Estimated by a model fitted to DFT

SrTiO3 in I4/mcm, +1 state of F interstitial, tetragonal by ML-r2SCAN -> kinetic barrier to long-range diffusion 1.84 eV
SiC in P63mc, vacancy-mediated Zr_Si (V_Si partner) in the 0 charge state, 4H by surrogate r2SCAN -> kinetic barrier to long-range diffusion 5.48 eV
GeO2 in P3121, Mn interstitial in the +1 charge state, α-quartz by estimated HSE06 -> migration barrier 0.45 eV
zinc-blende GaAs, 0 state of the Zr interstitial by ML-predicted r2SCAN -> migration barrier 1.54 eV
InP, N_int, q = -1, zinc-blende by estimated r2SCAN -> energy barrier for diffusion (excluding formation) 1.58 eV
InGaZnO4 in P2/m, interstitial Te diffusion, ordered crystalline, charge 0 by ML-estimated r2SCAN -> kinetic barrier to long-range diffusion 0.68 eV
In2O3 in Ia-3, vacancy-mediated strontium diffusion, bixbyite, on In's site, paired with a vacancy of In, charge -4 by ML-predicted r2SCAN -> kinetic barrier to long-range diffusion 2.34 eV
CaF2 in Fm-3m, interstitially diffusing Si carrying total charge 0, fluorite-type by ML-predicted HSE06 -> migration enthalpy 0.81 eV